KCu4Sb3 (space group P4/mmm) / ML-r²SCAN / estimated bandgap energy 0.00 eV
InV2Ta (space group P4/mmm) / ML-r²SCAN / estimated bandgap energy 0.00 eV